Estimated by a model fitted to DFT

Formula & Method & Remark & Work of separation [J/m^2] \\
\hline
Ag(100)/Fe$_3$O$_4$(110) stack & estimated r²SCAN+rVV10 & - & 1.3 \\
YSi(001)/V$_2$Se$_9$(110) stack & estimated r²SCAN+rVV10 & this method failed a lab check: work of separation & 1.9 \\
ZnAs$_2$(100)/NaInSe$_2$(10-14) stack & estimated r²SCAN+rVV10 & - & 0.4 \\
Ni$_3$Ge(100)/Hf$_3$Si$_2$(100) stack & estimated r²SCAN+rVV10 & - & 5.2 \\
Fm-3m Au(100) on P4/nmm HfSiS(001) & estimated r²SCAN+rVV10 & - & 0.8 \\
I4/mmm Mn2Au(103) on P63/mmc Os(10-10) & estimated r²SCAN+rVV10 & - & 4.2 \\
CaZn$_2$P$_2$(0001)/Ba$_2$NF(01-12) stack & estimated r²SCAN+rVV10 & - & 0.6 \\
YPo(100)/HfW$_2$(110) stack & estimated r²SCAN+rVV10 & - & 2.6 \\
NbGa$_3$(101)/In(110) stack & estimated r²SCAN+rVV10 & - & 2 \\
ZnRh$_2$O$_4$(111)/RbAlF$_4$(100) stack & estimated r²SCAN+rVV10 & - & 1 \\
ThOTe(001)/GaGeTe(0001) stack & estimated r²SCAN+rVV10 & - & 0.2 \\
Cu(111)/KYS$_2$(0001) stack & estimated r²SCAN+rVV10 & this method failed a lab check: work of separation & 0.3 \\
Bi$_2$GeO$_5$(110)/Bi$_2$TeO$_5$(100) stack & estimated r²SCAN+rVV10 & - & 0.4 \\
Bi$_2$TeO$_6$(110)/GdAlO$_3$(110) stack & estimated r²SCAN+rVV10 & - & 2.9 \\
CuAl$_2$(110)/Ca$_3$VN$_3$(010) stack & estimated r²SCAN+rVV10 & this method failed a lab check: work of separation & 1.6 \\
Fm-3m Pb(100) on R-3m CaCN2(11-20) & estimated r²SCAN+rVV10 & this method failed a lab check: work of separation & 0.4 \\
tetragonal MoO$_2$(100)/Pb$_2$O$_3$(10-2) stack & estimated r²SCAN+rVV10 & this method failed a lab check: work of separation & 0.4 \\
R-3m RbYS2(10-11) on C2/m As2Te3(001) & estimated r²SCAN+rVV10 & - & 0.4 \\
BaAg$_2$(121)/GaSb(100) stack & estimated r²SCAN+rVV10 & this method failed a lab check: work of separation & 1.2 \\
Nb$_6$C$_5$(11-1)/CuAu(101) stack & estimated r²SCAN+rVV10 & - & 2.9 \\
YbHg(111)/V(110) stack & estimated r²SCAN+rVV10 & - & 2.5 \\
P2/c InTaO4(010) on I-42m NiSi3P4(102) & estimated r²SCAN+rVV10 & - & 1.4 \\
Cu$_2$HgSiTe$_4$(110)/BeS(110) stack & estimated r²SCAN+rVV10 & - & 0.4 \\
Ru$_2$B$_3$(10-10)/Ti$_3$AlN(110) stack & estimated r²SCAN+rVV10 & - & 5.6 \\